# Properties predicted by machine learning for known or invented materials (not calculations)

Task: estimate the ML-r2SCAN+U result for Mn6MgBa10O24F2 (space group No. 1).
Answer: me* 21.3 m_e